A fitted model's guesses for possibly hypothetical materials (not first-principles results).

When the (011) surface of AgBeAlTe3 (C222) is calculated with ML-DFT-r2SCAN, the ionisation energy is 5.47 eV.